Learned estimates of DFT results for known or invented materials (not first-principles results)

Compound & Space group & Functional & Formation energy from the elements [eV per atom] \\
\hline
Sn$_4$Rh$_4$Mg$_3$ & Immm, No. 71 & ML-r²SCAN & -0.42 \\
Y2Pd6B & Fm-3m & ML-r²SCAN & -0.83 \\
VBi$_8$Si$_7$O$_{28}$ & P1, No. 1 & ML-r²SCAN & -2.22 \\
CuAsF5 & P21 & ML-r²SCAN & -2.03 \\
Mg$_{25}$In$_3$Ge$_2$Au$_{30}$ & I$\bar{4}$2m, No. 121 & ML-r²SCAN & -0.52 \\
C$_{28}$H$_{30}$N$_4$O$_2$S$_2$ & P$\bar{1}$, No. 2 & ML-r²SCAN+rVV10 & -0.08 \\
Ag$_3$GeO$_4$ & Pmn2$_1$, No. 31 & ML-r²SCAN & -0.73 \\
WGaGeSi & I4/mmm & ML-r²SCAN & 0.09 \\
La2Ga2Ge & C2/m & ML-r²SCAN & -0.80 \\
Cd$_2$PdCa & Pnma, No. 62 & ML-r²SCAN & -0.50 \\
GaRhNiHf & F$\bar{4}$3m, No. 216 & ML-r²SCAN & -0.71 \\
RbTi5O4Te2 & F-43m & ML-r²SCAN & -2.07 \\
In$_4$Sr$_7$Ba$_3$ & Fmm2, No. 42 & ML-r²SCAN & -0.36 \\
AgZn5Al2 & Pbam & ML-r²SCAN & 0.04 \\
PbCaBa$_2$S$_4$ & P4$_2$/mcm, No. 132 & ML-optB88-vdW & -1.86 \\
SrAg2Pa2S7 & I4/mmm & ML-r²SCAN+rVV10 & -1.45 \\